Surrogate-model predictions for known or invented materials.

When CaAl<sub>2</sub>(P<sub>2</sub>O<sub>7</sub>)<sub>2</sub> (space group P-1, #2) is calculated with ML-DFT (r2SCAN), the ionic permittivity is 5.5.
We ran ML-r2SCAN and HSE06 on SrCaZnO<sub>3</sub> (space group C2/m, #12) and found that its ionic permittivity is 10.7.
We ran ML-DFT (r2SCAN) on BaFe2SnS4 (space group P3121) and found that its ionic permittivity is 11.7.
We ran ML-r2SCAN and r2SCAN+rVV10 on KSmO<sub>2</sub> (space group R-3m, #166) and found that its ionic permittivity is 11.1.
When Co<sub>2</sub>(SeO<sub>3</sub>)F<sub>2</sub> (space group Pnma, #62) is calculated with ML-r2SCAN+U and HSE06, the ionic permittivity is 3.86.
We ran ML-r2SCAN and r2SCAN+rVV10 on lithium aluminum telluride (LiAlTe<sub>2</sub>) (space group Pmn2<sub>1</sub>, #31) and found that its ionic permittivity is 2.13.
We ran ML-DFT (r2SCAN) on KC<sub>4</sub>O<sub>3</sub>N<sub>2</sub>H<sub>4</sub>I (space group P-1, #2) and found that its ionic permittivity is 2.02.
We ran ML-r2SCAN+U and HSE06 on Ca<sub>2</sub>FeGaO<sub>6</sub> (space group P2<sub>1</sub>/c, #14) and found that its ionic permittivity is 18.1.